Estimated by a model fitted to DFT

Task: estimate the surrogate r2SCAN+rVV10 result for I41/amd WB(001) on Fm-3m TiC(100).
Answer: work of separation 4.32 J/m^2

Task: estimate the surrogate r2SCAN+rVV10 result for B-terminated aluminium diboride-structured YB2(0001) covered by Ca(111) (remark: this method has passed no lab check, and failed one on pairs that react).
Answer: work of separation 3.76 J/m^2

Q: What does surrogate r2SCAN+rVV10 give for bcc W(110) with a rhombohedral MoB2(10-11) overlayer?
A: The work of separation is 6.5 J/m^2.

Q: What does surrogate r2SCAN+rVV10 give for orthorhombic CuTe(001) with a D03 Fe3Si(100) overlayer?
A: The work of separation is 1.79 J/m^2.

Task: estimate the surrogate r2SCAN+rVV10 result for monoclinic PbTi3O7(001) with a NaTl-type LiGa(111) overlayer (remark: this method failed a lab check: work of separation).
Answer: work of separation 1.51 J/m^2

Q: What does surrogate r2SCAN+rVV10 give for orthorhombic perovskite-structured LaGaO3(120) covered by V(110) (remark: this method failed a lab check: a work of adhesion's change between two substrates)?
A: The work of separation is 2.76 J/m^2.

Task: estimate the surrogate r2SCAN+rVV10 result for R-3m PdCoO2(01-12) on P-3m1 Ta2C(0001).
Answer: work of separation 4.16 J/m^2

Q: What does surrogate r2SCAN+rVV10 give for N-terminated ε-Fe2N-structured Ta2N(0001) covered by Pb(001) (remark: this method has passed no lab check, and failed one on pairs that react)?
A: The work of separation is 0.8 J/m^2.

Q: What does surrogate r2SCAN+rVV10 give for tetragonal HfO2(100) with a monoclinic Ag2ZnSiO4(010) overlayer?
A: The work of separation is 1.95 J/m^2.

Task: estimate the surrogate r2SCAN+rVV10 result for cubic GaN(110) with a rhombohedral Y2C(0001) overlayer (remark: this method failed a lab check: work of separation).
Answer: work of separation 2.67 J/m^2

Q: What does surrogate r2SCAN+rVV10 give for Al-terminated 211 MAX-structured Nb2AlC(0001) covered by TiAl(101) (remark: this method has passed no lab check, and failed one on pairs that react)?
A: The work of separation is 3.31 J/m^2.

Task: estimate the surrogate r2SCAN+rVV10 result for tetragonal KAlF4(001) with a rhombohedral SrZrN2(10-14) overlayer.
Answer: work of separation 0.44 J/m^2

Task: estimate the surrogate r2SCAN+rVV10 result for Fd-3m YRh2(110) on P6/mmm TaB2(10-11).
Answer: work of separation 3.62 J/m^2

Task: estimate the surrogate r2SCAN+rVV10 result for hexagonal AlN(11-20) with a tetragonal CsAuCl3(001) overlayer.
Answer: work of separation 0.34 J/m^2

Task: estimate the surrogate r2SCAN+rVV10 result for rock-salt LiF(100) with a tetragonal Zr5Te4(110) overlayer (remark: this method failed a lab check: work of separation).
Answer: work of separation 0.35 J/m^2

Task: estimate the surrogate r2SCAN+rVV10 result for hexagonal Cr2AlC(0001) with a tetragonal Mn2Au(110) overlayer.
Answer: work of separation 4.29 J/m^2

Q: What does surrogate r2SCAN+rVV10 give for TaN-terminated TaN(10−11) (tungsten carbide type) covered by Ir(001) (remark: this method has passed no lab check, and failed one on pairs that react)?
A: The work of separation is 4.65 J/m^2.

Q: What does surrogate r2SCAN+rVV10 give for α-Ti3SiC2(0001) with a fcc Ag(111) overlayer?
A: The work of separation is 3.32 J/m^2.

Q: What does surrogate r2SCAN+rVV10 give for rhombohedral GeTe(11-20) with a TiO2(101) [I41/amd] overlayer?
A: The work of separation is 0.38 J/m^2.

Task: estimate the surrogate r2SCAN+rVV10 result for tetragonal Bi2O2Te(101) with a bcc Mo(111) overlayer (remark: this method failed a lab check: work of separation).
Answer: work of separation 2.59 J/m^2

Q: What does surrogate r2SCAN+rVV10 give for cubic BaZrO3(100) with a PbFCl-type LaSF(001) overlayer?
A: The work of separation is 1.08 J/m^2.

Q: What does surrogate r2SCAN+rVV10 give for hexagonal AuSn(0001) with a tetragonal CoPt(001) overlayer?
A: The work of separation is 3.35 J/m^2.

Q: What does surrogate r2SCAN+rVV10 give for Fm-3m TbTe(100) on P4/mmm Ba2Nb5O9(001)?
A: The work of separation is 1.65 J/m^2.

Q: What does surrogate r2SCAN+rVV10 give for CrB-structured TaB(111) covered by Ce(001) (remark: this method has passed no lab check, and failed one on pairs that react)?
A: The work of separation is 3.45 J/m^2.